Surrogate-model predictions

monoclinic HfO2 in P21/c, C on Hf's site next to Sn on Hf's site; ML-estimated HSE06 (remark: shallow levels aren't counted); E_C − ε(0/-2): 1.64 eV